Neither calculated nor measured, every value below is a machine-learned model's estimate of what the named method would find. Some random noise has been added.

System: α-MoB-type MoB(112) coated with Au(111), with 9.5e14 atoms/cm² of N at the boundary (remark: this method has passed no lab check, and failed one on pairs that react); functional: estimated r2SCAN+rVV10; separation energy per unit area (after relaxation, impurity kept on the side that minimizes the energy): 0.96 J/m².
The bulk-to-interface transfer energy (dopant energy at the best interface site minus that in the semiconductor) obtained with estimated r2SCAN for Mg at a site normally held by Si sitting between the IrSi film and the SiGe(001) surface (remark: an idealized interface) is about -2.0 eV.
In the case of Rh(111) on PdCoO2(01-12) (delafossite structure) with a sheet density of 8.7e14 Mg atoms per cm² where the two meet (remark: this method has passed no lab check, and failed one on pairs that react), the impurity-modified work of separation from estimated r2SCAN+rVV10 is 1.8 J/m².
With the estimated HSE06 functional, the association energy (energy released on pairing, with all species neutral) for a defect pair in SiGe, ordered as zinc blende (the real alloy is random) with Se at a site normally held by Si next to a single Ge vacancy works out to 1.87 eV.
